Values estimated by a neural network for real and hypothetical materials

* Sc4YN4 in I-4m2: ML-r²SCAN intrinsic resistivity at 300 K 20 μΩ cm
* Ir2CS2 in P-4m2: ML-PBEsol + spin-orbit coupling intrinsic resistivity at 300 K 24 μΩ cm
* TlHf6C4 in R-3m: ML-r²SCAN intrinsic resistivity at 300 K 26 μΩ cm
* Nb2C in P-3m1: ML-PBEsol + spin-orbit coupling intrinsic resistivity at 300 K 24 μΩ cm
* YMgRh4Sb2 in R-3m: ML-r²SCAN intrinsic resistivity at 300 K 40 μΩ cm
* ScSnO2 in R-3m: ML-GGA-PBEsol intrinsic resistivity at 300 K 12 μΩ cm
* YSnIr2 in Cmcm: ML-r²SCAN intrinsic resistivity at 300 K 29 μΩ cm
* TaMoN in P4/nmm: ML-GGA-PBEsol intrinsic resistivity at 300 K 10 μΩ cm
* Ca3Al3Re3Si5Ni3 in C2/m: ML-r²SCAN intrinsic resistivity at 300 K 57 μΩ cm
* MgSc2WTe6 in P21/m: ML-r²SCAN intrinsic resistivity at 300 K 130 μΩ cm
* CaMgSn9Au in I4/mmm: ML-r²SCAN intrinsic resistivity at 300 K 54 μΩ cm
* Sr8Hf2MgZr2Ag4 in P-1: ML-r²SCAN intrinsic resistivity at 300 K 134 μΩ cm